Output of a DFT surrogate for materials that may not exist (not first-principles results)

compound, symmetry, functional, shear modulus [GPa]
FrRb3O, Pm-3m, ML-DFT-r2SCAN, 4.9